# Learned estimates of DFT results for materials that may not exist (not calculations)

ML-r2SCAN gives a (210)-oriented surface of BaZnGaTaO6 (space group F-43m) a γ_surf of 1.10 J m-2.